Rough figures, taken from calculations and perturbed at random

crystal, symmetry, system, method, remark, result
rock-salt MgO, -, Ti_Mg substitutional defect with an extra H atom between lattice sites as its nearest neighbour, approximate HSE06, -, binding energy of the +1 complex 0.63 eV
wurtzite AlN, -, hafnium replacing an aluminum atom paired with oxygen substituting for nitrogen, approximate HSE06, -, "energy lowering upon pairing, Hf_Al(0) + O_N(+1) → Hf_Al–O_N(+1) 0.41 eV"
alpha-quartz SiO2, -, complex of gallium in place of one silicon atom and a hydrogen interstitial, approximate HSE06, -, charge-conserving binding energy for Ga_Si(0) + H_i(+1) → Ga_Si–H_i(+1) 0.73 eV
monoclinic ZrO2, P21/c, Cl_O-Nb_Zr pair, approximate HSE06, the host may rearrange around Cl_O(+3), charge-conserving binding energy for Cl_O(+3) + Nb_Zr(+1) → Cl_O–Nb_Zr(+4) -0.28 eV